# Properties predicted by machine learning for known or invented materials (not first-principles results)

BeCu/6H-SiC(000$\bar{1}$) Schottky contact by ML-DFT-r2SCAN → interface energy 1.99 J/m2